Estimates for ideal, clean interfaces

When the VN(100) [Fm-3m]/AgAlS2(101) [I-42d] interface is calculated with ML-r2SCAN+rVV10 (remark: this method failed a lab check: work of separation), the work of separation is 1.1 J/m2.
When RuAl(110)/TiO2-terminated cubic perovskite-structured SrTiO3(001) is calculated with ML-r2SCAN+rVV10 (remark: this method failed a lab check: a work of adhesion's change between two substrates), the work of separation is 1.7 J/m2.
When I4/mmm Y2BiO2(103) on Cmcm CaTi2O4(001) is calculated with ML-r2SCAN+rVV10, the work of separation is 1.4 J/m2.
We ran ML-r2SCAN+rVV10 on the Ti3InN(100) [Pm-3m]/MgSiAs2(101) [I-42d] interface (remark: this method failed a lab check: work of separation) and found that its work of separation is 2.3 J/m2.
When Imm2 Cu2SnTe3(010) on P6/mmm SrAg5(10-10) is calculated with ML-r2SCAN+rVV10, the work of separation is 1.3 J/m2.
We ran ML-r2SCAN+rVV10 on the Li(110) [Im-3m]/CaI2(0001) [P-3m1] interface (remark: this method failed a lab check: work of separation) and found that its work of separation is 0.2 J/m2.
When the NbGe2(10-10) [P6222]/NdN(100) [Fm-3m] interface is calculated with ML-r2SCAN+rVV10 (remark: this method failed a lab check: work of separation), the work of separation is 1.8 J/m2.
When the NbIr(110) [P4/mmm]/NbN(10-11) [P-6m2] interface is calculated with ML-r2SCAN+rVV10, the work of separation is 4.5 J/m2.
When the La(0001) [P63/mmc]/BaMg2Bi2(0001) [P-3m1] interface is calculated with ML-r2SCAN+rVV10 (remark: this method failed a lab check: work of separation), the work of separation is 1.4 J/m2.
We ran ML-r2SCAN+rVV10 on the GdSb(100) [Fm-3m]/CaO(100) [Fm-3m] interface (remark: this method failed a lab check: work of separation) and found that its work of separation is 0.8 J/m2.
We ran ML-r2SCAN+rVV10 on the SrPd2(100) [Fd-3m]/KI(100) [Fm-3m] interface (remark: this method failed a lab check: work of separation) and found that its work of separation is 0.5 J/m2.
We ran ML-r2SCAN+rVV10 on P-3m1 CaCd2As2(0001) on P63mc GaN(11-20) and found that its work of separation is 1.1 J/m2.
When the Mo5Ge3(110) [I4/mcm]/Si2CN4(100) [Aea2] interface is calculated with ML-r2SCAN+rVV10 (remark: this method failed a lab check: work of separation), the work of separation is 2.3 J/m2.
When the NiCl2(0001) [R-3m]/CuBSe2(110) [I-42d] interface is calculated with ML-r2SCAN+rVV10, the work of separation is 0.2 J/m2.
We ran ML-r2SCAN+rVV10 on the GaP(110) [F-43m]/K2S(110) [Fm-3m] interface and found that its work of separation is 0.7 J/m2.
We ran ML-r2SCAN+rVV10 on R-3m Sb2Te3(0001) on Pnma CaH2(011) and found that its work of separation is 0.3 J/m2.
We ran ML-r2SCAN+rVV10 on Pt3Sn(111) on AlN(10−10) (wurtzite structure) (remark: this method failed its lab check) and found that its work of separation is 2.5 J/m2.
When the Zr3AlN(021) [Cmcm]/Ti2C(100) [Fd-3m] interface is calculated with ML-r2SCAN+rVV10, the work of separation is 3.4 J/m2.
We ran ML-r2SCAN+rVV10 on the SnO2(110) [P42/mnm]/CeO2(110) [Fm-3m] interface and found that its work of separation is 1.3 J/m2.
When the YP(100) [Fm-3m]/Pt(100) [Fm-3m] interface is calculated with ML-r2SCAN+rVV10, the work of separation is 3.3 J/m2.
When the Hf3Ge2(100) [P4/mbm]/HfO2(001) [Pbca] interface is calculated with ML-r2SCAN+rVV10 (remark: this method failed a lab check: work of separation), the work of separation is 2.4 J/m2.
We ran ML-r2SCAN+rVV10 on Fm-3m NdSe(100) on Pnma Sr2Ge(001) (remark: this method failed a lab check: work of separation) and found that its work of separation is 0.8 J/m2.
When R-3 MgTiO3(10-14) on Fm-3m GeTe(110) is calculated with ML-r2SCAN+rVV10, the work of separation is 0.6 J/m2.
We ran ML-r2SCAN+rVV10 on the Li(110) [Im-3m]/Al4C3(0001) [R-3m] interface (remark: this method failed a lab check: work of separation) and found that its work of separation is 1 J/m2.